Compound & Symmetry & Theory & VBM depth below vacuum [eV] \\
\hline
CaSrNaGeAs$_3$(010) surface & Cm, #8 & ML-r2SCAN & 3.66 \\
LuLa$_3$O$_6$(111) surface & Ia-3, #206 & ML-r2SCAN & 4.90 \\
VLiSe$_2$(0001) surface & P6$_3$/mmc, #194 & ML-r2SCAN & 2.42 \\
Fe$_5$Sb$_3$O$_{15}$(111) surface & C2/c, #15 & ML-r2SCAN & 6.65 \\